Values estimated by a neural network for materials that may not exist (not simulated directly).

ML-r²SCAN run on LaGa7SnIr (space group I-4m2, tetragonal) finished: imaginary part of the interband dielectric function at 3 eV = 18.0
ML-r2SCAN+rVV10 with HSE06 band edges run on K2Te (space group Fm-3m, cubic), antimony substituting for tellurium, in the growth that favours it most (remark: further charges may be stable) finished: E_form at the VBM (q = 0) = 0.76 eV
ML-DD-r2SCANH with spin-orbit coupling run on Ga3SiTlTeSe2 (space group P3m1, trigonal) finished: smallest vertical gap relative to the band gap E_g, both from DD-r2SCANH = 0.116 eV
ML-r²SCAN run on InCu5 (space group P4/nmm, tetragonal) finished: maximum plasma frequency = 8.32 eV
ML-r²SCAN run on Cu2Mg3Ge3 (space group P-62m, hexagonal) finished: imaginary part of the interband dielectric function at 0.5 eV = 68
ML-r²SCAN run on Gd2Mo(SO4)2(TeO3)2 (space group P-1), at 300 K finished: κ_L at 100 nm grain size = 1.23 W/(m·K)
ML-r2SCAN+rVV10 run on Te4H9Se9O5 (space group P-1) finished: cohesive energy per atom = 3.08 eV atom⁻¹
ML-HSE06 + SOC run on In0.375Al0.1875Ga0.4375As–Al0.25Ga0.75As0.0625Sb0.9375 heterointerface, pseudomorphic on InP(001) finished: estimated band gap of the second layer = 0.88 eV